At the ML-HSE06 level, the (112) facet of CaZnAm(AsO4)2(O2) [P-1, no. 2] (from the bulk band edges) shows an E_vac − E_VBM of 8.73 eV. According to ML-r2SCAN with HSE06 band edges, C_N in LiBeN [P2_1/c, no. 14] (remark: further charges may be stable) has a (+1/0) thermodynamic transition level above the valence band edge of 0.75 eV. According to ML-HSE06, Se on F's site in Ag3Zn2F7 [P6522] (remark: further charges may be stable) has a (0/−1) thermodynamic transition level above the valence band edge of 1.81 eV. According to ML-r2SCAN+rVV10, paired Pb-on-Mo and Mo-on-Pb antisites in PbMo3Se3 [P6_3/m, no. 176] (charge: 0) has a formation energy of a close antisite pair of 5.48 eV. According to ML-r2SCAN+rVV10 with HSE06 band edges, P-62m Pd2Si(10-10) on P21/c Mg3P2O8(011) (remark: this method failed a lab check) has an n-SBH of 2.91 eV. According to ML-r²SCAN, Zr in Ta at 400 K has a Gibbs free energy of grain boundary segregation of -0.55 eV. According to ML-r2SCAN+rVV10, a neutral Sc vacancy in Sc6TeSe5 [P-6m2] (Sc-rich) has an E_f of 0.52 eV. According to ML-PBEsol, Mg2Ni2SnW6 [Cmmm, no. 65] has a room-temperature resistivity of 35.9 μΩ·cm. At the ML-r2SCAN+rVV10 with HSE06 band edges level, ML WSSe (S side down)/NiTe2 (remark: this method failed a lab check) shows an n-SBH of 0.64 eV. At the ML-r²SCAN level, ScSe on AlGaN2(10-10) shows an interface energy E_int of -0.30 J/m². According to ML-r2SCAN+rVV10 with HSE06 band edges, a film of cubic Co2FeAl(111) on cubic SiC2N4(100) (remark: this method failed a lab check) has an n-SBH of 3.12 eV. At the ML-r2SCAN and r2SCAN+rVV10 level, MgGe4Se2S4 [P-3m1, no. 164] shows a high-frequency relative permittivity of 10.1. According to ML-r²SCAN, Ba5In2Sn [I4/mcm, no. 140] has a formation energy from the elements of -0.56 eV/atom. According to ML-r²SCAN, MgGa2In2 [I4/mmm, no. 139] has a plasma energy of 7.06 eV. At the ML-r2SCAN+rVV10 level, Nb3InBi [I4mm, no. 107] shows an estimated E_gap of 0.00 eV. At the ML-r2SCAN+rVV10 with HSE06 band edges level, Cs_i in CsSbTe2 [R-3m, no. 166] (remark: further charges may be stable) shows a (+1/0) thermodynamic transition level above the valence band edge of 1.14 eV.